Machine-learning estimates for possibly hypothetical materials (not calculations)

## In0.0625Al0.1875Ga0.75As0.1875Sb0.8125/InAlAs (In fraction 0.875) on AlSb(110)
ML-HSE06+SOC results
remark: this method failed a lab check
electron barrier from In0.0625Al0.1875Ga0.75As0.1875Sb0.8125 into In0.875Al0.125As: -0.67 eV

## Hg0.0625Zn0.625Cd0.3125S/SiGe (Ge fraction 0.1875) on ZnSe(001)
ML-HSE06+SOC results
remark: this method failed a lab check
electron barrier from Hg0.0625Zn0.625Cd0.3125S into Si0.8125Ge0.1875: -0.11 eV

## AlGaN (Al fraction 0.125)/In0.1875Al0.25Ga0.5625N on GaN(10−10)
ML-HSE06+SOC results
remark: this method failed a lab check
electron barrier from Al0.125Ga0.875N into In0.1875Al0.25Ga0.5625N: -0.34 eV

## InGaP (In fraction 0.5)/InAlP (In fraction 0.6875) on InP(110)
ML-HSE06+SOC results
remark: this method failed a lab check
electron barrier from In0.5Ga0.5P into In0.6875Al0.3125P: 0.30 eV